ML estimates (not first-principles results):

| formula | symmetry | functional | result |
|---|---|---|---|
| MgTa2Pd9 | I4/mmm | ML-DFT (r2SCAN) | ρ(300 K) 17.6 uOhm cm |
| amorphous Si55Ta45 oxynitride with 11% N | - | an ML model of a learned potential | mass density 4.50 g/cm^3 |